Approximate values: calculated results with some random noise added.

In the case of the H–Al complex (H_i–Al_Mg) in MgO (magnesium oxide), the (0/2+) CTL above the VBM from approximate PBE0 is about 3.89 eV.
Here the metastable (+/2+) CTL above the VBM for the Sn–N complex (SnIn–NO) in InGaZnO4 (IGZO) (P2/m, No. 10, ordered arrangement of the alloy atoms) is given by approximate HSE06 as 0.26 eV.
For a CuAu(101)/anatase-structured TiO2(101) stack, the φBn at the approximate r²SCAN+rVV10 with HSE06 band edges level of theory is 0.23 eV.
For C in place of Ge or Si at the interface of Si0.5Ge0.5 on Ge(001) (1.55×10¹⁴ per cm²) (remark: the alloy is an ordered stand-in), approximate r2SCAN gives the partitioning energy (bulk Si0.5Ge0.5 minus bulk Ge) as about -0.1 eV.
Density functional theory with approximate r²SCAN with HSE06 band edges puts the φBn for Mo on Ge(110) at 0.60 eV.
We report the approximate r2SCAN segregation energy from bulk In0.5Ga0.5P for Sc replacing Al, Ga or In at the interface of In0.5Al0.5P grown on (001) In0.5Ga0.5P (1.55 x 10^14 cm^-2) as -0.06 eV.
The table lists the approximate r²SCAN (VASP, relaxed, k points: 4) shift in the Schottky barrier for electrons for B for Si in plane 5 (site 1, with 4 Si as neighbours) at a contact of amorphous Ti0.50Si0.50 on Si, sample 26 as about 0.86 eV.
According to approximate HSE06, the association energy (energy cost of separating the pair) for neutral defects for the Li–N complex (Li_i–N_O) in ZnO (zinc oxide) equals about 1.97 eV.
Method: approximate r²SCAN (VASP, relaxed); property: bulk-to-site segregation energy; structure: sample 4 of an amorphous Ti0.33Si0.67 contact to Si with C inserted in a void within the film (site 1, without neighbours); value: about 1.00 eV.
Our approximate r2SCAN estimate of the highest TS energy among impurity hops for Nb migration by the vacancy mechanism in Au (Fm-3m, fcc, on Au's site, paired with a vacancy of Au) is 1.78 eV.
Checked the approximate r²SCAN+rVV10 with HSE06 band edges valence band offset of Cu2HgSiTe4 with respect to RbTbSe2 for I-42m Cu2HgSiTe4(110) on R-3m RbTbSe2(10-14) (remark: 4f levels left out) and got 1.0 eV.
If you need the E(Si site, bulk Si0.5Ge0.5) − E(main interface site) for In substituting for Ge or Si at the Si0.5Ge0.5/Si(111) heterointerface (1.95 x 10^14 cm^-2) (remark: the alloy is an ordered stand-in), approximate HSE06 gives 0.02 eV.
Approximate HSE06 puts the (2-/-) CTL above the VBM for the vacancy–Ge complex (VGa–GeGa) in GaN (gallium nitride) at about 1.8 eV.
